Estimates, from a fitted model

Columns: ML-estimated average volume per atom [Å³]; ML-estimated Debye temperature [kelvin]; ML-estimated modulus of compression [GPa]; ML-estimated thermal conductivity [W/(m K)]; ML-estimated enthalpy of formation [eV/atom]
NaSr4Al2B8Br3O18 13.20, 430, 71, 2.11, -2.90
YH7C6ClF 11.70, 290, 17, 2.05, -0.49
Ho4Si2S2.8Mo0.2O7 14.43, 400, 130, 2.48, -3.20
Pnna SiGeS 20.8, 330, 38, 6.6, -0.33
K3NaSr3Sn3O9F4 15.85, 360, 71, 1.73, -2.64
P21 O3SZn 13.18, 360, 47, 2.19, -1.55
Co4O3 10.26, 420, 170, 7.3, -1.04
Pm-3n SmEu3S4 25.8, 260, 57, 2.12, -2.43
SmMoN3 12.76, 420, 160, 5.9, -0.99
Sr2Si0.99Ge0.01 33.4, 240, 32, 1.07, -0.42
Sb2Ag5F11 15.29, 150, 33, 0.409, -1.67
K2NaGdV2O8 15.67, 350, 55, 1.93, -2.70
H5AuC5BrClO 13.64, 170, 11, 1.42, -0.17
Na9Al2F15 12.12, 450, 50, 2.93, -3.36
GdS0.8585Se0.1515O0.015 22.0, 260, 100, 12.5, -2.28
Zn2GaCuO4 11.87, 390, 130, 6.7, -1.69